The numbers that follow are not calculations or measurements: all are machine-learned estimates of what the specified method would give. Some random noise has been added.

The ML-predicted HSE06 functional places the binding energy (positive if they attract) (between neutral defects) for a Pd$_{i}$-Ru$_{i}$ pair in GaP (gallium phosphide) at 0.5 eV.
The ML-predicted HSE06 functional places the binding energy (positive if they attract) (between neutral defects) for a carbon–oxygen defect pair (C_O–O_i) in anatase TiO2 (I4_1/amd) at 2.76 eV.
For Br on As's site next to Sn on Al's site in zinc-blende AlAs (F-43m), ML-predicted HSE06 gives the binding energy (positive if they attract) (between neutral defects) as 0.5 eV.
Based on ML-predicted HSE06, the binding energy (positive if they attract) (between neutral defects) for the Nb–O complex (Nb_i–O_i) in sinoite (Si2N2O) is estimated at 5.68 eV.
For a complex of a Br atom occupying an O lattice site and a Ga atom occupying a La lattice site in A-La2O3, we find the ML-predicted HSE06 binding energy (neutral defects, energy released on pairing) to be 1.28 eV.
System: an Au–Ta defect pair (Au_Cd–Ta_i) in cadmium telluride (CdTe); functional: ML-predicted HSE06; E_bind for neutral pair from neutral constituents (> 0 is attractive): about 2.4 eV.
For the binding energy of the complex (energy cost of separating the pair) for neutral pair from neutral constituents of Sc on Sn's site next to interstitial S in rutile SnO2 (P42/mnm), ML-predicted HSE06 yields about 1.5 eV.
We consider a vacancy left by a missing Mo atom and C substituting for Te side by side in MoTe2 monolayer, for which the ML-predicted HSE06 neutral-pair binding energy is about 0.7 eV.
Property: binding energy for neutral pair from neutral constituents (isolated defects minus complex); system: N on As's site next to interstitial Zn in zinc-blende GaAs (F-43m); ML-predicted HSE06 value: about 1.3 eV.
Modelling the Crᵢ–Tiᵢ pair in AlAs with ML-predicted HSE06, one finds that the association energy (energy cost of separating the pair) for neutral defects is 1.45 eV.
For the complex binding energy for neutral defects (energy released on pairing) of a complex of a vacant O site and interstitial Co in cubic yttrium(III) oxide (#206), ML-predicted HSE06 yields 2.6 eV.
The entry for Bi on O's site next to Mg on Zr's site in monoclinic ZrO2 (P21/c) records the ML-predicted HSE06 pair binding energy (positive means attraction) for neutral defects as 3.5 eV.
For the binding energy (positive if they attract) (between neutral defects) of the W_{Ca}–Zr_{i} center in fluorite CaF2, ML-predicted HSE06 yields 1.75 eV.
If you need the pair binding energy (positive if bound) for neutral defects for Nb on Al's site next to interstitial W in α-Al2O3 (R-3c), ML-predicted HSE06 gives about 2.73 eV.
In ML-predicted HSE06, the binding energy (positive if they attract) (between neutral defects) associated with the Sr-Fe pair (Sr_Si–Fe_i) in beta-silicon nitride is 7.19 eV.
Next is the selenium-silicon pair (Se_{O}–Si_{O}) in bixbyite In2O3, where ML-predicted HSE06 puts the E_bind for neutral defects (energy cost of separating the pair) at -0.07 eV.
